All values below are estimates from a machine-learned model of what the named method would give, not calculations or measurements. Some random noise has been added.

With the surrogate DFT-HSE06 functional, the capture energy (drop in energy on adding one neutral interstitial to the neutral cluster) for an interstitial Ag atom added to the vacancy-dopant cluster Ge3V in diamond cubic silicon works out to 4.26 eV.
When the La-Co pair (La_Si–Co_i) in zinc-blende Si0.5Ge0.5 (an ordered alloy) is treated with surrogate DFT-HSE06, the binding energy (positive if they attract) (between neutral defects) is 2.14 eV.
For a dopant-vacancy complex of composition C2V in Si (silicon) with the S_i defect attached, we find the surrogate DFT-HSE06 interstitial trapping energy (energy before capture minus energy after, neutral charge states throughout) to be 5.2 eV.
Entry for a vacancy decorated with one In and one Sn on adjacent substitutional sites in diamond cubic Si (remark: all defects neutral): surrogate DFT-HSE06 total cluster binding energy = 2.8 eV.
Property: pair binding energy (neutral defects, positive if bound); system: Re on Si's site next to interstitial vanadium in zinc-blende SiGe (F-43m, an ordered alloy); surrogate DFT-HSE06 value: 2.42 eV.
The surrogate DFT-HSE06 binding energy for neutral pair from neutral constituents (> 0 is attractive) for the nitrogen–lithium complex (N_Ge–Li_i) in zinc-blende Si0.5Ge0.5 (long-range-ordered alloy) is 1.02 eV.
Our surrogate DFT-HSE06 estimate of the binding energy (positive if they attract) (between neutral defects) for a defect pair of a substitutional manganese atom and a substitutional tungsten atom in Si-I is 1.9 eV.
In surrogate DFT-HSE06, the binding energy (positive if they attract) (between neutral defects) associated with a Ge monovacancy complexed with Ru on the Si site in zinc-blende Si<sub>0.5</sub>Ge<sub>0.5</sub> (ordered arrangement of the alloy atoms) is 2.46 eV.
This section concerns a monovacancy with four S substituted in its first shell in Si with Cl at an interstitial site attached, whose attachment energy (one extra neutral interstitial joining a neutral cluster, positive if bound) in surrogate DFT-HSE06 is 2.3 eV.
For reference, the surrogate DFT-HSE06 binding energy (positive if they attract) (between neutral defects) for In_Si-Li_i in zincblende Si0.5Ge0.5 (ordered alloy) is 1.4 eV.
Checked the surrogate DFT-HSE06 capture energy (drop in energy on adding one neutral interstitial to the neutral cluster) for the complex formed when Hf at an interstitial site joins a vacancy decorated with two S on adjacent substitutional sites in diamond-cubic Ge (No. 227) and got 2.8 eV.
In this work, the binding energy (positive if they attract) (between neutral defects) for a complex of Mg at a substitutional site and Ru at a substitutional site (Mg_{Ge}–Ru_{Ge}) in α-Ge at the surrogate DFT-HSE06 level is 0.97 eV.
The surrogate DFT-HSE06 binding energy (positive if they attract) (between neutral defects) for Mg on Si's site next to Mn on Si's site in zinc-blende SiGe (F-43m, an ordered alloy) is 0.5 eV.
Density functional theory with surrogate DFT-HSE06 puts the E_bind (energy released on pairing) for neutral defects for the complex formed by interstitial N and interstitial W in zinc-blende Si₀.₅Ge₀.₅ (chemically ordered alloy) at about 1.69 eV.
For Co at an interstitial site trapped by a single C3V defect in silicon-I (remark: all defects neutral), we find the surrogate DFT-HSE06 binding energy of the added interstitial to be 2.5 eV.
What does surrogate DFT-HSE06 give for the overall binding energy of a vacancy with two Bi and one C on neighbouring lattice sites in diamond-cubic germanium (Fd-3m) (remark: all defects neutral)? 3.7 eV.
Estimated sequential binding energy (energy with which the preformed neutral cluster holds one further neutral interstitial) for a vacancy with three Mg on neighbouring lattice sites in diamond-cubic Ge with the Hf_i defect attached (surrogate DFT-HSE06): 2.27 eV.
For Ga on Ge's site next to W on Si's site in zinc-blende SiGe (F-43m, an ordered alloy), surrogate DFT-HSE06 gives the pairing energy (energy cost of separating the pair) for neutral defects as 0.0 eV.
